# Properties predicted by machine learning for possibly hypothetical materials (not first-principles results)

non-crystalline Si13.9La13.2Ta6.6Sr1O65.2 by ML-HSE06 (remark: a learned potential made the glass) -> estimated gap with tail states 5.43 eV
non-crystalline Si31.5Sr2.7O65.8 by ML-r2SCAN (remark: a learned potential made the glass) -> estimated gap with tail states 4.56 eV
non-crystalline germanium-silicon-tellurium-selenium (46 at.% Ge, 21 at.% Si, 20 at.% Te and 13 at.% Se) by ML-HSE06 (remark: a learned potential made the glass) -> estimated gap without tail states 1.52 eV
amorphous As37Ge27S36 by ML-HSE06 (remark: a learned potential made the glass) -> estimated gap without tail states 1.99 eV
non-crystalline Si32.2Ta2.1La1.1O51N13.6 by ML-HSE06 (remark: a learned potential made the glass) -> estimated gap with tail states 4.02 eV
amorphous Sb16As49Te35 by ML-r2SCAN+D3 (remark: a learned potential made the glass) -> estimated gap without tail states 1.02 eV
amorphous Ge24Te62Se14 by ML-HSE06 (remark: a learned potential made the glass) -> estimated gap without tail states 1.39 eV
non-crystalline Si15.6Sr15.2Y9.2O60.1 by ML-r2SCAN (remark: a learned potential made the glass) -> estimated gap with tail states 4.25 eV